Surrogate-model predictions.

ML-r²SCAN + SOC run on LaAsS4 in P21/c finished: SOC-induced valence-band spin splitting = 0.00 meV
ML-r²SCAN + SOC run on Ba7H12Cl2 in P-6 finished: SOC-induced valence-band spin splitting = 0.29 meV